{"formula": "Co2 Hg1 S4", "sg": "Fd-3m", "xc": "ML-DFT-r2SCAN", "total infrared intensity [km/mol]": 331}
{"formula": "Ca1 O4 Zn3", "sg": "Pmn21", "xc": "ML-DFT-r2SCAN", "total infrared intensity [km/mol]": 4216}
{"formula": "O8 Sn3 Zr1", "sg": "I-42m", "xc": "ML-DFT-r2SCAN", "total infrared intensity [km/mol]": 10894}
{"formula": "Ag(C8H6ON4S)(AsF6)", "sg": "Cm", "xc": "ML-r2SCAN+rVV10 and r2SCAN", "total infrared intensity [km/mol]": 4048}
{"formula": "La2MgMoO6", "sg": "P-1", "xc": "ML-DFT-r2SCAN", "total infrared intensity [km/mol]": 9784}
{"formula": "Na4(SO4)Te", "sg": "P213", "xc": "ML-DFT-r2SCAN", "total infrared intensity [km/mol]": 3871}
{"formula": "Co1 Li6 Na1 O6", "sg": "R-3m", "xc": "ML-DFT-r2SCAN", "total infrared intensity [km/mol]": 7953}
{"formula": "Cs1 F4 O3 Sc1 W1", "sg": "P1", "xc": "ML-DFT-r2SCAN", "total infrared intensity [km/mol]": 6919}